SrMg2N2 (P-3m1), Li on Sr's site by ML-r²SCAN with HSE06 band edges (remark: further charges may be stable) → transition level above valence band (0/-1) 0.34 eV
In$_2$Ti$_3$CO$_3$ (C2/m) by ML-DFT-r2SCAN → formation energy -1.92 eV per atom
amorphous SnBGeSrO$_x$ (Sn:B:Ge:Sr = 63:16:14:7) by ML-r²SCAN+rVV10 (remark: a learned potential made the glass) → Young's modulus 98 GPa
(010) calcium selenate surface (P2/c), from the bulk band edges by ML-DFT-r2SCAN → ionization potential 7.84 eV